Values estimated by a neural network for known or invented materials.

ML-r²SCAN run on Ni₄Si₃Al (space group P4/mmm) finished: lowest of the three principal unscreened plasma energies = 5.12 eV
ML-r²SCAN+rVV10 run on Y₈BSe₄S₃ (space group R3̄m) finished: lowest of the three principal unscreened plasma energies = 2.76 eV
ML-r²SCAN run on Nb₁₁V₅Pd₃W₈ (space group I4/mmm) finished: lowest of the three principal unscreened plasma energies = 3.13 eV
ML-r²SCAN run on NiPt4ZnGa2 (space group P4/mmm) finished: lowest of the three principal unscreened plasma energies = 3.66 eV
ML-r²SCAN run on NbAl₄Ga₂ (space group P4₂/mnm) finished: lowest of the three principal unscreened plasma energies = 3.80 eV
ML-r²SCAN run on Sc₂RhZn₅ (space group Cmcm) finished: lowest of the three principal unscreened plasma energies = 2.83 eV
ML-r²SCAN run on Sc₈Ge₃SnTe₄ (space group R3̄m) finished: lowest of the three principal unscreened plasma energies = 1.82 eV
ML-r²SCAN run on Fe₄Pt₂Cu (space group R3̄m) finished: lowest of the three principal unscreened plasma energies = 5.32 eV
ML-r²SCAN run on Sc₃Zn₄Sn₂ (space group C2/m) finished: lowest of the three principal unscreened plasma energies = 3.09 eV
ML-r²SCAN run on Y4CoIr (space group P-3m1) finished: lowest of the three principal unscreened plasma energies = 2.26 eV
ML-r²SCAN run on Ba₂CuPt₉ (space group R3̄m) finished: lowest of the three principal unscreened plasma energies = 2.43 eV
ML-r²SCAN run on MgSc₈Bi₂PSe₆ (space group P6/mmm) finished: lowest of the three principal unscreened plasma energies = 1.89 eV